Surrogate-model predictions

{"compound": "La(111) on K-ended KMgF3(001) (cubic perovskite structure)", "method": "ML-r²SCAN+rVV10", "remark": "this method failed a lab check: a work of adhesion's change between two substrates", "work of separation W_sep [J m⁻²]": 0.52}
{"compound": "Fm-3m Pd(111) on C2/c Al2Ge2O7(11-1)", "method": "ML-r²SCAN+rVV10", "remark": "this method failed a lab check: work of separation", "work of separation W_sep [J m⁻²]": 1.05}
{"compound": "D03 Fe3Si(111)/body-centered tetragonal In(101) interface", "method": "ML-r²SCAN+rVV10", "work of separation W_sep [J m⁻²]": 2.37}
{"compound": "tetragonal FePd(101)/rutile IrO2(110) interface", "method": "ML-r²SCAN+rVV10", "work of separation W_sep [J m⁻²]": 2.81}
{"compound": "Tl(0001) on B-ended Mo2B(001) (CuAl2 structure)", "method": "ML-r²SCAN+rVV10", "remark": "this method has passed no lab check, and failed one on pairs that react", "work of separation W_sep [J m⁻²]": 1.58}
{"compound": "P63/mmc Pt2Si3(10-10) on P-6m2 WC(10-10)", "method": "ML-r²SCAN+rVV10", "work of separation W_sep [J m⁻²]": 2.91}
{"compound": "P-3m1 La2O3(0001) on R-3m RbLuSe2(11-20)", "method": "ML-r²SCAN+rVV10", "work of separation W_sep [J m⁻²]": 0.97}
{"compound": "Ni2Si(101) covered by RuAl(110)", "method": "ML-r²SCAN+rVV10", "remark": "this method has passed no lab check, and failed one on pairs that react", "work of separation W_sep [J m⁻²]": 4.16}
{"compound": "bcc Nb(100)/rock-salt HgPo(100) interface", "method": "ML-r²SCAN+rVV10", "work of separation W_sep [J m⁻²]": 2.74}
{"compound": "MoO3(100) covered by CuAu(101)", "method": "ML-r²SCAN+rVV10", "remark": "this method failed a lab check: a work of adhesion's change between two substrates", "work of separation W_sep [J m⁻²]": 0.71}
{"compound": "body-centered tetragonal In(101)/hexagonal Ti(10-11) interface", "method": "ML-r²SCAN+rVV10", "work of separation W_sep [J m⁻²]": 2.88}
{"compound": "I4/mmm ZrH2(101) on P6/mmm LaGa2(0001)", "method": "ML-r²SCAN+rVV10", "work of separation W_sep [J m⁻²]": 2.12}
{"compound": "rhombohedral FeBO3(10-11)/orthorhombic Ag2O3(010) interface", "method": "ML-r²SCAN+rVV10", "work of separation W_sep [J m⁻²]": 1.01}
{"compound": "rock-salt ThP(100)/antifluorite K2Te(111) interface", "method": "ML-r²SCAN+rVV10", "remark": "this method failed a lab check: work of separation", "work of separation W_sep [J m⁻²]": 0.29}
{"compound": "orthorhombic V3B4(110)/fcc Ag(111) interface", "method": "ML-r²SCAN+rVV10", "work of separation W_sep [J m⁻²]": 2.43}
{"compound": "orthorhombic SrSn(010)/cubic LuPd(110) interface", "method": "ML-r²SCAN+rVV10", "work of separation W_sep [J m⁻²]": 1.07}
{"compound": "hexagonal NbN(10-10)/tetragonal RbAgO(110) interface", "method": "ML-r²SCAN+rVV10", "remark": "this method failed a lab check: work of separation", "work of separation W_sep [J m⁻²]": 0.54}
{"compound": "cubic PbS(111)/rhombohedral RbLaSe2(11-20) interface", "method": "ML-r²SCAN+rVV10", "work of separation W_sep [J m⁻²]": 0.51}
{"compound": "L12 CuAu3(100)/orthorhombic In4Se3(100) interface", "method": "ML-r²SCAN+rVV10", "remark": "this method failed a lab check: work of separation", "work of separation W_sep [J m⁻²]": 1.49}
{"compound": "corundum-structured Ga2O3(11−20) covered by Sr(001)", "method": "ML-r²SCAN+rVV10", "remark": "this method failed a lab check: a work of adhesion's change between two substrates", "work of separation W_sep [J m⁻²]": 1.86}
{"compound": "hexagonal YGa2(10-11)/cubic ZrIr3(100) interface", "method": "ML-r²SCAN+rVV10", "work of separation W_sep [J m⁻²]": 4.55}
{"compound": "B2 PrMg(110)/c-BN(110) interface", "method": "ML-r²SCAN+rVV10", "remark": "this method failed a lab check: work of separation", "work of separation W_sep [J m⁻²]": 1.51}
{"compound": "CrB-type NiB(010)/trigonal Ti2O(0001) interface", "method": "ML-r²SCAN+rVV10", "work of separation W_sep [J m⁻²]": 4.55}
{"compound": "trigonal Ag2F(01-11)/TiO2(110) (P4_2/mnm) interface", "method": "ML-r²SCAN+rVV10", "remark": "this method failed a lab check: work of separation", "work of separation W_sep [J m⁻²]": 1.52}